Surrogate-model predictions

ML-predicted r2SCAN+rVV10 run on GaN(11-20) (P6_3mc)/BaAu2P4(001) (Fddd) stack finished: W_sep = 1.4 J m-2
ML-predicted r2SCAN+rVV10 run on YH2(111) (Fm-3m)/ZnPdF6(0001) (R-3) stack (remark: this method failed a lab check: work of separation) finished: W_sep = 6.48 J m-2
ML-predicted r2SCAN+rVV10 run on Ta(110) (Im-3m)/Mo5Si3(101) (I4/mcm) stack finished: W_sep = 4.76 J m-2
ML-predicted r2SCAN+rVV10 run on Zr5Si3(10-11) (P6_3/mcm)/NbTe2(20-1) (C2/m) stack finished: W_sep = 1.93 J m-2
ML-predicted r2SCAN+rVV10 run on HoRh(110) (Pm-3m)/ZnTe(100) (F-43m) stack (remark: this method failed a lab check: work of separation) finished: W_sep = 1.67 J m-2
ML-predicted r2SCAN+rVV10 run on LaN(100) (Fm-3m)/CuInS2(101) (I-42d) stack finished: W_sep = 1.02 J m-2
ML-predicted r2SCAN+rVV10 run on P42/mnm TaO2(110) on Fm-3m Pd(100) finished: W_sep = 2.09 J m-2
ML-predicted r2SCAN+rVV10 run on ThNi2(10-11) (P6/mmm)/YZn(110) (Pm-3m) stack finished: W_sep = 2.63 J m-2
ML-predicted r2SCAN+rVV10 run on TiAl3(101) (I4/mmm)/Y2SiO5(11-1) (C2/c) stack (remark: this method failed a lab check: work of separation) finished: W_sep = 1.54 J m-2
ML-predicted r2SCAN+rVV10 run on R-3m PtCoO2(0001) on P6/mmm YSi2(10-11) finished: W_sep = 5.23 J m-2
ML-predicted r2SCAN+rVV10 run on RuS2(100) (Pa-3)/Co3O4(100) (Fd-3m) stack finished: W_sep = 2.14 J m-2
ML-predicted r2SCAN+rVV10 run on La(111) (Fm-3m)/PdSi(011) (Pnma) stack finished: W_sep = 2.9 J m-2
ML-predicted r2SCAN+rVV10 run on La2BiO2(103) (I4/mmm)/YCuS2(100) (Pnma) stack (remark: this method failed a lab check: work of separation) finished: W_sep = 0.92 J m-2
ML-predicted r2SCAN+rVV10 run on Ti2InN(0001) (P6_3/mmc)/YAg(110) (Pm-3m) stack finished: W_sep = 3.07 J m-2
ML-predicted r2SCAN+rVV10 run on Zr3AlN(021) (Cmcm)/CsPbBr3(100) (Pm-3m) stack (remark: this method failed a lab check: work of separation) finished: W_sep = 1.8 J m-2
ML-predicted r2SCAN+rVV10 run on Pm-3m YAg(110) on Pm-3m ScF3(110) (remark: this method failed a lab check: work of separation) finished: W_sep = 0.99 J m-2
ML-predicted r2SCAN+rVV10 run on Ca(001) on a fluorite-type CoSi2(110) substrate (remark: this method has passed no lab check, and failed one on pairs that react) finished: W_sep = 2.31 J m-2
ML-predicted r2SCAN+rVV10 run on MnSb(10-11) (P6_3/mmc)/Ni3Sn4(100) (C2/m) stack finished: W_sep = 2.47 J m-2
ML-predicted r2SCAN+rVV10 run on TbAs(100) (Fm-3m)/Zr2Si(001) (I4/mcm) stack finished: W_sep = 2.56 J m-2
ML-predicted r2SCAN+rVV10 run on Ag(111) (Fm-3m)/ZrO2(110) (Fm-3m) stack (remark: this method failed a lab check: work of separation) finished: W_sep = 0.87 J m-2
ML-predicted r2SCAN+rVV10 run on K2PtS2(001) (Immm)/InSe(0001) (P-6m2) stack finished: W_sep = 0.31 J m-2
ML-predicted r2SCAN+rVV10 run on NbIr3(110) (Pm-3m)/LuPd(100) (Pm-3m) stack finished: W_sep = 4.92 J m-2
ML-predicted r2SCAN+rVV10 run on FeNi3(111) (Pm-3m)/MoS2(0001) (R3m) stack (remark: this method failed a lab check: work of separation) finished: W_sep = 1.45 J m-2
ML-predicted r2SCAN+rVV10 run on NdHg(111) (Pm-3m)/RuO2(110) (P4_2/mnm) stack finished: W_sep = 4.01 J m-2
ML-predicted r2SCAN+rVV10 run on LaCd(100) (Pm-3m)/Gd3BiO3(100) (C2/m) stack (remark: this method failed a lab check: work of separation) finished: W_sep = 2.04 J m-2
ML-predicted r2SCAN+rVV10 run on Fm-3m NaI(100) on P63mc MgTe(10-10) finished: W_sep = 0.25 J m-2
ML-predicted r2SCAN+rVV10 run on CaAg(001) (Cmcm)/NiF2(100) (P4_2/mnm) stack (remark: this method failed a lab check: work of separation) finished: W_sep = 0.82 J m-2
ML-predicted r2SCAN+rVV10 run on Au(100) (Fm-3m)/PtP2(100) (Pa-3) stack (remark: this method failed a lab check: work of separation) finished: W_sep = 2.33 J m-2
ML-predicted r2SCAN+rVV10 run on Im-3m Cr(100) on P63/mmc VP(10-10) finished: W_sep = 3.51 J m-2
ML-predicted r2SCAN+rVV10 run on Fm-3m Au(111) on P21/m PbTi3O7(101) (remark: this method failed a lab check: work of separation) finished: W_sep = 0.61 J m-2
ML-predicted r2SCAN+rVV10 run on Sr(111) on a GeO2(101) (rutile type) substrate (remark: this method failed a lab check: a work of adhesion's change between two substrates) finished: W_sep = 3.56 J m-2
ML-predicted r2SCAN+rVV10 run on SrSe(100) (Fm-3m)/CaHI(001) (P4/nmm) stack finished: W_sep = 0.22 J m-2